monoclinic NaBaCd2GeBi (space group P21/m) by ML-hybrid DFT (HSE06) => estimated band gap 0.0 eV
rhombohedral LuScI6 (space group R-3) by ML-hybrid DFT (HSE06) => estimated band gap 3.0 eV
NaTmPaTaO7 (space group P3) by ML-hybrid DFT (HSE06) (remark: 4f levels left out) => estimated band gap 5.0 eV
hexagonal AlCoO3 (space group P63/mcm) by ML-G0W0 with spin-orbit coupling => estimated band gap 3.4 eV
Bi3SbSe6 (space group Cm) by ML-hybrid DFT (HSE06) => estimated band gap 0.9 eV
monoclinic Ho4Te3S4 (space group C2/m) by ML-hybrid DFT (HSE06) (remark: 4f levels left out) => estimated band gap 2.1 eV
monoclinic Sn16H15N3O2 (space group Cc) by ML-hybrid DFT (HSE06) => estimated band gap 1.3 eV
CuFe2GaS4 (space group I-42m) by ML-PBE0 => estimated band gap 2.8 eV